Approximate values from a learned model for known or invented materials

MgCd3S4 (space group P-43m), Al on Mg's site, in the growth that favours it most | ML-r²SCAN+rVV10 with HSE06 band edges (remark: further charges may be stable) | defect formation energy with EF halfway between the VBM and CBM -0.8 eV
MgBr2·2H2O (space group C2/m) | ML-r2SCAN | average electron effective mass 0.4 mₑ